Task: estimate the ML-r2SCAN+rVV10 result for a-Te27Se73 (at.%) (remark: a learned potential made the glass).
Answer: elastic modulus 14.3 GPa

Q: What does ML-r2SCAN+rVV10 give for amorphous B60Y35Al5 oxide (remark: a learned potential made the glass)?
A: The elastic modulus is 83 GPa.

Task: estimate the ML-r2SCAN+rVV10 result for a-Ta2O5–BaO–La2O3–GeO2 (47.2 mol% Ta2O5, 30.4 mol% BaO, 12.8 mol% La2O3, 9.6 mol% GeO2) (remark: a learned potential made the glass).
Answer: elastic modulus 73 GPa

Q: What does ML-r2SCAN+rVV10 give for a-Al2O3–Lu2O3–Y2O3 (63 mol% Al2O3, 30 mol% Lu2O3, 7 mol% Y2O3) (remark: a learned potential made the glass)?
A: The elastic modulus is 129 GPa.

Q: What does ML-r2SCAN+rVV10 give for amorphous Al43Sn42Zr10Zn5 oxide (remark: a learned potential made the glass)?
A: The elastic modulus is 143 GPa.

Q: What does ML-DFT-r2SCAN give for Fe51Sn19Zr17B13 metallic glass (at.%) (remark: a learned potential made the glass; the modulus is about 15% above a fully relaxed glass's)?
A: The elastic modulus is 103 GPa.

Task: estimate the ML-r2SCAN+rVV10 result for a-Ga18Si5As53Te24 (at.%) (remark: a learned potential made the glass).
Answer: elastic modulus 32.9 GPa

Q: What does ML-r2SCAN+rVV10 give for a-Ta2O5–HfO2–TiO2 (51.5 mol% Ta2O5, 40.9 mol% HfO2, 7.6 mol% TiO2) (remark: a learned potential made the glass)?
A: The elastic modulus is 103 GPa.

Task: estimate the ML-r2SCAN+rVV10 result for amorphous Si78Mo22 oxide (remark: a learned potential made the glass).
Answer: elastic modulus 57 GPa

Task: estimate the ML-r2SCAN+rVV10 result for a-Y2O3–WO3 (60 mol% Y2O3, 40 mol% WO3) (remark: a learned potential made the glass).
Answer: elastic modulus 93 GPa

Q: What does ML-r2SCAN+rVV10 give for a-Hf21C36H43 (at.%, 2.309 g/cc) (remark: a learned potential made the glass)?
A: The elastic modulus is 202 GPa.

Task: estimate the ML-r2SCAN+rVV10 result for a-Ag24Te33Se24S19 (at.%) (remark: a learned potential made the glass).
Answer: elastic modulus 27.9 GPa

Q: What does ML-r2SCAN+rVV10 give for a-La2O3–ZrO2–Al2O3–SiO2 (23.4 mol% La2O3, 36.9 mol% ZrO2, 18.4 mol% Al2O3, 21.3 mol% SiO2) (remark: a learned potential made the glass)?
A: The elastic modulus is 100 GPa.

Q: What does ML-r2SCAN+rVV10 give for amorphous Si43Sn39Ga18 oxide (remark: a learned potential made the glass)?
A: The elastic modulus is 84 GPa.

Task: estimate the ML-r2SCAN+rVV10 result for a-Ga25Ge48Te4S23 (at.%) (remark: a learned potential made the glass).
Answer: elastic modulus 72 GPa

Q: What does ML-r2SCAN+rVV10 give for amorphous Ti72Si14Al14 oxide (remark: a learned potential made the glass)?
A: The elastic modulus is 115 GPa.

Q: What does ML-DFT-r2SCAN give for W87Si13 metallic glass (at.%) (remark: a learned potential made the glass; the modulus is about 15% above a fully relaxed glass's)?
A: The elastic modulus is 232 GPa.

Task: estimate the ML-r2SCAN+rVV10 result for a-P2O5–SiO2–TiO2 (77 mol% P2O5, 15.9 mol% SiO2, 7.1 mol% TiO2) (remark: a learned potential made the glass).
Answer: elastic modulus 57 GPa

Task: estimate the ML-r2SCAN+rVV10 result for a-B61C39 (at.%, 2.407 g/cc) (remark: a learned potential made the glass).
Answer: elastic modulus 329 GPa

Q: What does ML-r2SCAN+rVV10 give for amorphous P43Sb30S27 (remark: a learned potential made the glass)?
A: The elastic modulus is 27.4 GPa.

Q: What does ML-r2SCAN+rVV10 give for a-Ge17Sb25Se58 (at.%) (remark: a learned potential made the glass)?
A: The elastic modulus is 19.4 GPa.

Task: estimate the ML-r2SCAN+rVV10 result for a-ZrO2–SiO2–SnO2 (51 mol% ZrO2, 33 mol% SiO2, 16 mol% SnO2) (remark: a learned potential made the glass).
Answer: elastic modulus 104 GPa

Task: estimate the ML-DFT-r2SCAN result for Ga77Ta11B12 metallic glass (at.%) (remark: a learned potential made the glass; the modulus is about 15% above a fully relaxed glass's).
Answer: elastic modulus 88 GPa

Q: What does ML-r2SCAN+rVV10 give for a-Ga16Si29Te41Se14 (at.%) (remark: a learned potential made the glass)?
A: The elastic modulus is 26.6 GPa.

Q: What does ML-r2SCAN+rVV10 give for a-Tl21Te24S55 (at.%) (remark: a learned potential made the glass)?
A: The elastic modulus is 18.5 GPa.

Task: estimate the ML-r2SCAN+rVV10 result for Al84C16 metallic glass (at.%, 2.161 g/cc) (remark: a learned potential made the glass).
Answer: elastic modulus 110 GPa

Task: estimate the ML-r2SCAN+rVV10 result for amorphous Te40Zr40Si20 oxide (remark: a learned potential made the glass).
Answer: elastic modulus 67 GPa

Task: estimate the ML-r2SCAN+rVV10 result for amorphous Ti27Se63S10 (remark: a learned potential made the glass).
Answer: elastic modulus 30.8 GPa

Q: What does ML-r2SCAN+rVV10 give for a-La47Se53 (at.%) (remark: a learned potential made the glass)?
A: The elastic modulus is 47.8 GPa.

Task: estimate the ML-r2SCAN+rVV10 result for a-ZrO2–HfO2–La2O3–TiO2 (71.9 mol% ZrO2, 15.6 mol% HfO2, 4.2 mol% La2O3, 8.3 mol% TiO2) (remark: a learned potential made the glass).
Answer: elastic modulus 134 GPa

Task: estimate the ML-r2SCAN+rVV10 result for a-Si54N25C21 (2.580 g/cc) (remark: a learned potential made the glass).
Answer: elastic modulus 199 GPa

Q: What does ML-r2SCAN+rVV10 give for a-SiO2–La2O3–Nb2O5–GeO2 (60.5 mol% SiO2, 15.4 mol% La2O3, 8 mol% Nb2O5, 16 mol% GeO2) (remark: a learned potential made the glass)?
A: The elastic modulus is 67 GPa.